Output of a DFT surrogate

According to an ML model of a dielectric-dependent hybrid with spin–orbit coupling, the interface of PbZr$_{0.25}$Ti$_{0.75}$O$_3$ with BaSn$_{0.5}$Ge$_{0.5}$O$_3$, pseudomorphic on SrTiO$_3$(001) (remark: this method failed a lab check) has a valence-band offset (PbZr$_{0.25}$Ti$_{0.75}$O$_3$ minus BaSn$_{0.5}$Ge$_{0.5}$O$_3$) of 1.3 eV.
According to an ML model of a dielectric-dependent hybrid with spin–orbit coupling, the interface of β-Al$_{0.75}$In$_{0.25}$GaO$_3$ with β-(In$_{0.25}$Ga$_{0.75}$)$_2$O$_3$, pseudomorphic on β-Ga$_2$O$_3$(010) (remark: this method failed a lab check) has a valence-band offset (β-Al$_{0.75}$In$_{0.25}$GaO$_3$ minus β-In$_{0.5}$Ga$_{1.5}$O$_3$) of 0.0 eV.